Predictions of a model fitted to DFT for materials that may not exist:

At the ML-r²SCAN+rVV10 level, glassy Ga–As–S (19 at.% Ga, 39 at.% As and 42 at.% S) (remark: a learned potential made the glass) shows a mass per unit volume of 3.78 g/cm^3.